| crystal | symmetry | functional | ionic dielectric constant |
|---|---|---|---|
| ZnCoSeO4 | P4_122 | ML-r2SCAN+U and HSE06 | 6.3 |
| NaBi3Be8 | C2/m | ML-r2SCAN+U and HSE06 | 8.1 |
| Zn2GeO4 | Pnma | ML-r2SCAN meta-GGA | 3.52 |
| YTaO4 | P2/c | ML-r2SCAN meta-GGA | 11.5 |